Estimates from a network trained on simulations for materials that may not exist (not first-principles results).

ML-r²SCAN run on melt-quenched amorphous Si0.46Ba0.23Pb0.22Te0.09O1.55 (remark: a learned potential made the glass) finished: ε(0) = 11
ML-r²SCAN run on melt-quenched amorphous Ba0.34Zr0.12Sb0.54 (remark: a learned potential made the glass) finished: ε(0) = 20
ML-r²SCAN run on melt-quenched amorphous In0.46Ti0.32W0.16Ga0.06O1.9 (remark: a learned potential made the glass) finished: ε(0) = 19
ML-r²SCAN run on melt-quenched amorphous Zr0.65H0.35 (2.146 g/cc) (remark: a learned potential made the glass) finished: ε(0) = 16
ML-r²SCAN run on melt-quenched amorphous Hf0.58Al0.26Si0.16O1.87 (remark: a learned potential made the glass) finished: ε(0) = 13
ML-r²SCAN run on melt-quenched amorphous Zr0.58Ti0.24Sc0.18O1.91 (remark: a learned potential made the glass) finished: ε(0) = 24
ML-r²SCAN run on amorphous In61Ti32Ga7 oxide (remark: a learned potential made the glass) finished: ε(0) = 19
ML-r²SCAN run on melt-quenched amorphous Ge0.22Sb0.08Te0.25S0.45 (remark: a learned potential made the glass) finished: ε(0) = 13
ML-r²SCAN run on melt-quenched amorphous Bi0.57Al0.24Y0.19O1.5 (remark: a learned potential made the glass) finished: ε(0) = 20
ML-r²SCAN run on melt-quenched amorphous Zr0.68Ti0.16Hf0.16O2 (remark: a learned potential made the glass) finished: ε(0) = 24
ML-r²SCAN run on melt-quenched amorphous scandium lanthanum oxynitride (La/(Sc+La) = 0.47, N/(N+O) = 0.25) (remark: a learned potential made the glass) finished: ε(0) = 26
ML-r²SCAN run on amorphous W46Ta42La12 oxide (remark: a learned potential made the glass) finished: ε(0) = 14
ML-r²SCAN run on melt-quenched amorphous Sn0.43In0.4Ga0.17O1.72 (remark: a learned potential made the glass) finished: ε(0) = 15
ML-r²SCAN run on amorphous Zn69Mo26Ba5 oxynitride with 10% N (remark: a learned potential made the glass) finished: ε(0) = 14
ML-r²SCAN run on melt-quenched amorphous Te0.71Nb0.21Si0.08O2.105 (remark: a learned potential made the glass) finished: ε(0) = 23
ML-r²SCAN run on melt-quenched amorphous Al0.79La0.15Ti0.06O1.53 (remark: a learned potential made the glass) finished: ε(0) = 12